These calculated values have been blurred a little, so none is exact.

For Os in Cu at 550 K, the approximate r²SCAN ΔG_seg at grain boundaries is about -0.2 eV.
[approximate r2SCAN+rVV10 with HSE06 band edges] The VBO (In₂Se₃-oct − ZnPS₃) for a bilayer with ZnPS₃ on top of In2Se3-oct (remark: this method failed a lab check: barrier for holes) is 0.13 eV.
For reference, the approximate r2SCAN with HSE06 band edges electron Schottky barrier for a Mo₃Os/InAlP₂(001) stack (remark: this method failed its lab check) is about 1.27 eV.
For C on O's site next to interstitial H in bixbyite In2O3 (Ia-3) (remark: the host may rearrange around C_O–H_i(+5); C_O–H_i(+5) may not be converged; the host may rearrange around C_O–H_i(+3)), we find the approximate PBE0 charge-state transition level (+5/+3) referenced to the VBM to be about 2.15 eV.
Entry for nitrogen interstitial migration in diamond-cubic C (neutral, unpaired electrons: 1): approximate HSE06 migration barrier for 3D diffusion = about 2.09 eV.
Applied to interstitial lithium at the interface of GaP grown on (001)-oriented silicon (1.69×10¹⁴ atoms/cm²), approximate r²SCAN gives the energy of segregation to the interface from within GaP as about -0.35 eV.
For the VBO (InSe − LaOCl) of a bilayer with LaOCl on top of InSe (remark: this method failed a lab check: barrier for holes), approximate r2SCAN+rVV10 with HSE06 band edges yields about 1.53 eV.
At the approximate HSE06 level, the pair binding energy (energy cost of separating the pair) for neutral pair from neutral constituents for a defect pair of the copper interstitial and strontium replacing hafnium in monoclinic HfO₂ (remark: the host may rearrange around Sr_Hf(0)) is about 6.13 eV.
Using approximate r²SCAN, we find that the segregation energy relative to bulk germanium for interstitial sodium at the interface of GaAs grown on (110)-oriented germanium (1.46×10¹⁴ atoms/cm²) is -0.13 eV.
For the pair binding energy (energy cost of separating the pair) for neutral pair from neutral constituents for C on Si's site next to C on Si's site in 4H-SiC (P63mc), the approximate HSE06 value is 0.3 eV.
Estimated activation energy for diffusion for Au migration by the vacancy mechanism in Nb (Im-3m, bcc, on Nb's site, paired with a vacancy of Nb) (approximate r²SCAN): about 4.02 eV.
